## V(110) on KCl(001) (rock salt structure)
ML-r²SCAN+rVV10 with HSE06 band edges results
barrier height ΦBn: 1.43 eV

## Hf₄Be₃Co₃B₈ (Cmmm, #65), neutral Hf-site vacancy (V_Hf), Hf-rich limit
ML-r2SCAN results
formation enthalpy: 4.89 eV

## amorphous La41Lu22Si21Hf16 oxide
ML-r²SCAN+rVV10 results
remark: a learned potential made the glass
formation energy: -3.62 eV/atom

## Ho2Pt3In9 (Cmcm)
ML-r2SCAN results
shear modulus of elasticity: 43.3 GPa

## amorphous As76Al24 oxynitride with 36% N
ML-r2SCAN results
remark: a learned potential made the glass
formation energy: -1.54 eV/atom

## Cs₄Na₂Li₂Cu₂Ga₂Se₅S₃ (C2, #5)
ML-HSEsol results
ΔHf: -1.11 eV/atom

## junction between LaₓY₁₋ₓScO₃ (x = 0.5) and SrSnₓTi₁₋ₓO₃ (x = 0.75), pseudomorphic on CaZr₀.₅Ge₀.₅O₃(001)
an ML model of a dielectric-dependent hybrid + spin-orbit coupling results
remark: this method failed a lab check
conduction band offset (SrSn₀.₇₅Ti₀.₂₅O₃ relative to La₀.₅Y₀.₅ScO₃): -1.43 eV

## BiSrVO₅(102̄) (P2₁/c, #14), from the bulk band edges
ML-r2SCAN results
ionization potential (IP): 6.33 eV

## Au6SiBi2 (Fm-3m)
ML-r2SCAN results
compression modulus: 106 GPa

## amorphous B₁₀Fe₈₀P₁₀
ML-r2SCAN results
remark: a learned potential made the glass
density (d): 7.22 g/cm^3

## ScGa₁₇N₁₈(101̄0) (R3m, #160)
ML-r²SCAN+rVV10 results
E_surf: 2.05 J/m²

## Ti (P6₃/mmc, #194), single vanadium impurity atom
ML-r2SCAN results
solution energy referenced to the solute's elemental chemical potential: 0.46 eV

## Li3Y3SnS8 (R-3m), (0001) surface, from the bulk band edges
ML-HSE06 results
ionization potential (IP): 5.67 eV

## junction between Ge₁₋ₓSnₓ (x = 0.0625) and Si₁₋ₓSnₓ (x = 0.03125), pseudomorphic on Si₀.₅Ge₀.₅(001)
ML-HSE06 + spin-orbit coupling results
remark: this method failed a lab check
valence band offset (Ge₀.₉₃₇₅Sn₀.₀₆₂₅ relative to Si₀.₉₆₈₇₅Sn₀.₀₃₁₂₅): 0.89 eV

## TiNSc (Ima2, #46)
ML-r2SCAN results
estimated energy band gap: 0.00 eV

## TiV2Al (P4/mmm)
ML-r2SCAN results
compression modulus: 113 GPa

## Ra₃Mo₂O₆N₂ (R3̄m, #166)
ML-r2SCAN results
static εr: 13.3

## junction between CdₓMg₁₋ₓSe (x = 0.75) and ZnₓMg₁₋ₓTe (x = 0.375), pseudomorphic on CdTe(110)
ML-HSE06 + spin-orbit coupling results
remark: this method failed a lab check
valence band offset (Cd₀.₇₅Mg₀.₂₅Se relative to Zn₀.₃₇₅Mg₀.₆₂₅Te): -0.35 eV

## bilayer VPd₂O₃
ML-r²SCAN+rVV10 results
remark: this method failed a lab check
work of separation W_sep: 0.523 J/m²

## SiS₂ (010)/Ge (111) interface
ML-r²SCAN+rVV10 with HSE06 band edges results
valence band offset (SiS₂ relative to Ge): -2.48 eV

## bilayer TaRhTe₄
ML-r²SCAN+rVV10 results
remark: this method failed a lab check
work of separation W_sep: 0.356 J/m²

## junction between InAs₁₋ₓSbₓ (x = 0.125) and GaSb, pseudomorphic on InP(001)
ML-HSE06 + spin-orbit coupling results
remark: this method failed a lab check
conduction band offset (GaSb relative to InAs₀.₈₇₅Sb₀.₁₂₅): 1.03 eV

## BaSc2ZnO5 (Pnma), at 300 K
ML-r2SCAN results
lattice thermal conductivity without isotope scattering: 4.2 W m-1 K-1

## amorphous SiO2/HfO2 with an oxide layer of 50% Gd and 50% Mg
ML-r2SCAN results
remark: a learned potential made the glass; this method failed a lab check; the HfO2 is largely crystalline
threshold voltage shift: -0.408 V

## TiTl4CO6 (C2)
ML-r2SCAN results
compression modulus: 26.3 GPa

## amorphous Y0.6Al0.4O1.09N0.27 on Si
ML-r²SCAN with hybrid band edges results
remark: a learned potential made the glass; this method failed a lab check
electron injection barrier: 1.49 eV

## Hf₆PdC₄(130) (Cmcm, #63)
ML-PBEsol results
E_surf: 2.15 J/m²

## Ta2O5 (C2/m), (100) surface
ML-r2SCAN results
E_surf: 0.85 J/m²

## Cu₄Ga (I4/m, #87)
ML-r²SCAN, quasi-harmonic to first order results
mean linear thermal expansion coefficient at 300 K from r2SCAN: 16.5 ppm/°C

## Re2P on Si(111), with segregated Pd
ML-r²SCAN with HSE06 band edges results
remark: this method failed a lab check
barrier height ΦBn: 0.59 eV

## Al₃Si₃Ge₃TeO₂ (C2/m, #12)
ML-r²SCAN+rVV10 results
remark: without LO-TO splitting
highest optical phonon frequency at Γ: 668 cm⁻¹

## CaLa₃In₄ (I4/mmm, #139)
ML-r2SCAN results
estimated energy band gap: 0.00 eV